Slide 4: Sc3PO7 (#2) at a glance
ML-estimated incompressibility: 150 GPa
Slide 4: Ca0.95La0.05MnO3 at a glance
ML-estimated incompressibility: 182 GPa